Estimates, from a fitted model

Reminder to self: ML-estimated ionization energy of Ca2MgSi6N10 = 5.12 eV.